Values estimated by a neural network for real and hypothetical materials (not first-principles results).

Crystal, Space group, Functional, F_vib(600 K) [meV per atom]
hexagonal KLi5Nb6O12, P6_3/mmc, ML-r2SCAN, -19
LiTl3Mo2O8, P63mc, ML-r2SCAN, -132
Sc2Al4O9, C2/c, ML-r²SCAN+U, 5
Y5Sc3In6GaPt5, Pm, ML-r2SCAN, -200
orthorhombic CaY2HfSe6, Fdd2, ML-r2SCAN, -186
In(SeO3)Br, Pbca, ML-r²SCAN+rVV10, -96
orthorhombic osmium sesquisilicide, Pbcn, ML-r2SCAN, -86
orthorhombic Sc3Fe2PbI14, Pnma, ML-r²SCAN+U+rVV10, -259
monoclinic FeAs3O9, Cc, ML-r²SCAN+U, -35
trigonal AgScPt2Se6, P-31c, ML-r²SCAN+rVV10, -179
triclinic La3CeBi2Pd3O12, P-1, ML-r2SCAN, -94
MgRhAsO6, P-31c, ML-r²SCAN+U, -14
orthorhombic SrSnGe2O6, Cmcm, ML-r2SCAN, -62
Y4C11, P-3m1, ML-r2SCAN, 2
monoclinic Cu2HgIn2S5, Cm, ML-r2SCAN, -168
tetragonal SrLa2ZnS5, I4/mcm, ML-r2SCAN, -164
triclinic Ba4Zr3Cr4PbO17, P1, ML-r²SCAN+U, -71
orthorhombic CaCd2Se3, Immm, ML-r²SCAN+rVV10, -212
monoclinic La2YInO6, P2_1/c, ML-r2SCAN, -88
monoclinic K2Ni3V2O8(OH)2, C2/m, ML-r²SCAN+U, -18
orthorhombic HBrO3, P2_12_12_1, ML-r²SCAN+rVV10, 0
tetragonal FeGa2O4, I4_1/amd, ML-r²SCAN+U, -38
trigonal PbSn2Te3, P3_121, ML-r2SCAN, -278
tetragonal silver gallium germanium sulfide, I-4, ML-r²SCAN+rVV10, -137
monoclinic Al6As4O15, C2/c, ML-r2SCAN, -10
Zr(AsO4)F, P-1, ML-r2SCAN, -41
trigonal Zn2Mn2Nb2O9, P-3c1, ML-r²SCAN+U, -61
CrPSe2Te2, C2/m, ML-r²SCAN+rVV10, -170
cubic Sc6Co16Si7, Fm-3m, ML-r2SCAN, -93
orthorhombic ordered Hg0.75Zn0.25S, Pmn2_1, ML-r²SCAN+rVV10, -201
tetragonal CaCu9Zn2, I4_1/amd, ML-r2SCAN, -162
monoclinic KMg3(CO3)4, C2, ML-r2SCAN, 8